compound & space group & method & imaginary part of the interband dielectric function at 1.5 eV \\
\hline
rhombohedral HfZrNbFe2 & R-3m & ML-DFT (r2SCAN) & 32.7 \\
orthorhombic MgNi5PPd2 & Pmc21 & ML-DFT (r2SCAN) & 28.0 \\